To the reader: each result here is what a machine-learned model estimates the named functional would give, not a calculation or measurement. Some random noise has been added.

Method: ML-r2SCAN; property: segregation energy (negative when the best interface site is more stable than a site inside the semiconductor); structure: the Zr2Si/SiGe(001) interface with an extra Mn atom between lattice sites (remark: an idealized interface); value: about -1.5 eV.
This section concerns a pair of adjacent defects in Si comprising an interstitial W atom and an interstitial Nb atom, whose complex binding energy (sum of the two neutral formation energies minus that of the neutral pair) in ML-HSE06 is 1.0 eV.
We report the ML-HSE06 binding energy (neutral pair relative to its separate neutral parts, positive if bound) for a complex of the Ba-on-Ge substitution and Co at an interstitial site at nearest-neighbour separation in SiGe, ordered as zinc blende (the real alloy is random) as about 2.55 eV.
The ML-HSE06 data give the neutral-pair binding energy (positive when the pair is more stable than its separate neutral parts) for one Pd atom in an interstitial position next to Pt occupying one In site in InP as 0.73 eV.
Next is the 1NN complex of substitutional Ta with a substitutional Se atom in germanium, where ML-HSE06 puts the binding energy (neutral pair relative to its separate neutral parts, positive if bound) at 1.2 eV.
The short answer is that the ML-HSE06 neutral binding energy (referenced to the two isolated neutral defects, positive if pairing is favoured) for a defect pair in rutile SnO2 with N at a site normally held by O next to a single Mo interstitial is about 3.7 eV.
For the relaxed adhesion energy (work per area to split the interface, minimized over which surface keeps the impurity) for MgO(001) (rock salt structure) covered first with 3.8 atoms/nm² of Cl and then with CoAl(110) (remark: not checked against measurements), the ML-r2SCAN value is about 0.3 J/m2.
